# Values estimated by a neural network (not first-principles results)

Formula, Space group, System, Functional, Remark, Result
CaNi2Sb4, R3m, (01-12) surface, ML-RPBE, -, RPBE-calculated adsorption energy E_ads for CO -1.1 eV
Sm₄Te₃S₃, "Pbam, no. 55", -, ML-r²SCAN, -, CBM effective mass 0.5 m0
SrCoO3, P63/mmc, "neutral O vacancy, O-rich", ML-r²SCAN, -, formation energy E_f 1.6 eV
AgCuAl2S4, Pc, "S vacancy, in the growth that favours it most", ML-r2SCAN with HSE06 band edges, further charges may be stable, ΔHf (EF = E_VBM + Eg/2) 2.2 eV
(01-12)-oriented SrMg₆Al₂ surface, "R-3m, no. 166", -, ML-r2SCAN+rVV10, -, work function φ 3.4 eV
(011)-oriented Zr₃Pd₅Si surface, "Imma, no. 74", -, ML-r²SCAN, -, work function φ 4.0 eV
Au3Al on amorphous ZrO2, -, -, ML-r²SCAN, a learned potential made the glass; this method failed a lab check, EWF 4.2 eV
"InN(10-10) (P6₃mc) covered by Si₃N₄(11-20) (P6₃/m), coincidence cell 2", -, -, ML-r2SCAN+rVV10 with HSE06 band edges, -, Ev(Si₃N₄) - Ev(InN) -0.9 eV
Pd(001) on Ta2C(01−11) (anti-CdI2 structure), -, -, ML-r2SCAN+rVV10, this method failed a lab check, interfacial work of separation 4.6 J/m2
(10-17)-oriented Ru₄GeSi₃ surface, "R3, no. 146", -, ML-r²SCAN, -, E_vac − E_VBM 4.9 eV
BeSi3As2, I-4m2, -, ML-r²SCAN, without LO-TO splitting, highest Γ-point phonon frequency 579 cm⁻¹
ZnSe(001)/AuPb₂ interface, -, -, ML-r2SCAN with HSE06 band edges, this method failed a lab check, n-type Schottky barrier height 1.2 eV
(100)-oriented InAl₆Si₂ surface, "C2/m, no. 12", -, ML-r2SCAN+rVV10, -, work function φ 4.3 eV
La₃Np₃Cl₂, "C2/m, no. 12", -, ML-r2SCAN+rVV10, -, bulk modulus 45 GPa
Rh dissolved in Co at 750 K, -, -, ML-r²SCAN, -, grain-boundary segregation free energy ΔG_seg -0.2 eV
Ga(010) on WB(110) (α-MoB structure), -, -, ML-r2SCAN+rVV10, this method failed a lab check, interfacial work of separation 2.4 J/m2
(110)-oriented Ta₃V surface, "Immm, no. 71", -, ML-r²SCAN, -, surface energy per unit area 2.7 J/m2
(001)-oriented Ag₂NiF₅ surface, "Cmcm, no. 63", -, ML-r²SCAN, -, work function φ 6.5 eV
NaAu4Sn2, P21/c, (010) surface, ML-r2SCAN+rVV10, -, work function φ 4.1 eV
La, "Im-3m, no. 229", dilute solid solution of phosphorus, ML-r²SCAN, -, solution energy referenced to the solute's elemental chemical potential -2.3 eV
D03 Ni₃Sn, -, -, ML-r²SCAN, -, Drude plasma frequency 6.3 eV
La₂CdGeO₆, "C2/c, no. 15", -, ML-HSE, -, estimated Eg 4.2 eV
CaY2Al4Cu, Pmmn, -, ML-r²SCAN, -, estimated Eg 0.0 eV
Li₇CaBi, "P3m1, no. 156", -, ML-r2SCAN+rVV10, -, estimated Eg 0.0 eV
SrBi₂O₄(100) (C2/m) covered by HgI₂(001) (P4₂/nmc), -, -, ML-r2SCAN+rVV10 with HSE06 band edges, -, Ev(HgI₂) - Ev(SrBi₂O₄) -0.6 eV
Ni₃(AsO₄)₂, "P2₁/c, no. 14", -, "ML-r2SCAN, quasi-harmonic to first order", -, average linear CTE at 300 K (r2SCAN) 8 ppm/°C
"Ru₃Ti/HfO₂ stack, with 2 interfacial O atoms per nm²", -, -, ML-r²SCAN, a learned potential made the glass, unrelaxed Wad 3.1 J/m2
IrP₃(110) (Im-3)/SnO₂(100) (P4₂/mnm), -, -, ML-r2SCAN+rVV10, this method failed a lab check, interfacial work of separation 1.5 J/m2
Zn₂In₄Se₇S, "C2/m, no. 12", -, ML-r2SCAN and r2SCAN+rVV10, -, total (electronic + ionic) dielectric constant 15
I-42d AgGaTe2(110) on Ia-3 Gd2O3(110), -, -, ML-r2SCAN+rVV10, this method failed a lab check, interfacial work of separation 0.7 J/m2
La₂GeCl₂, "P-3m1, no. 164", -, ML-r²SCAN, -, bulk modulus 29 GPa
C₁₀H₈BrNO, "P-1, no. 2", -, ML-r2SCAN+rVV10, -, CBM effective mass 6 m0